Approximate values: calculated results with some random noise added.

Applied to PbI2 monolayer in contact with PtTe2, approximate r2SCAN+rVV10 gives the energy per unit area to separate the interface into unrelaxed slabs as about 0.2 J/m^2.
Density functional theory with approximate r2SCAN+rVV10 puts the energy per unit area to separate the interface into unrelaxed slabs for WS2 monolayer in contact with Rh(100) at about 1.56 J/m^2.
If you need the energy per unit area to separate the interface into unrelaxed slabs for monolayer PdSe2 on Cd(10-10), approximate r2SCAN+rVV10 gives about 0.46 J/m^2.
Approximate r²SCAN predicts the work per unit area to separate the interface without relaxation for BaPt/a-HfO2 (remark: a learned potential made the glass) to be 2.28 J/m^2.
Estimated work per unit area to separate the interface without relaxation for crystalline W3TaN4 on amorphous HfO2 with 4.5 O/nm² between them (remark: a learned potential made the glass) (approximate r²SCAN): 3.90 J/m^2.
The work per unit area to separate the interface without relaxation obtained with approximate r²SCAN for crystalline Ru3Pt/a-HfSiO4, with 7 interfacial O atoms per nm² (remark: a learned potential made the glass) is about 0.6 J/m^2.
Using approximate r²SCAN, we find that the work per unit area to separate the interface without relaxation for largely disordered Sr/a-ZrO2, with 7 interfacial O atoms per nm² (remark: a learned potential made the glass) is 2.98 J/m^2.
In approximate r2SCAN+rVV10, the energy per unit area to separate the interface into unrelaxed slabs associated with PtTe2 monolayer in contact with RuO2(110) is 0.6 J/m^2.
Within approximate r²SCAN, the work per unit area to separate the interface without relaxation for LuNb/a-SiO2 (remark: a learned potential made the glass) comes to 2.6 J/m^2.
